Predictions of a model fitted to DFT (not simulated directly)

Formula	Symmetry	System	Method	Lattice thermal conductivity along the c axis [W/mK]
Ca2W3Se8	P63mc, No. 186	T = 300 K	ML-r²SCAN+U	1.81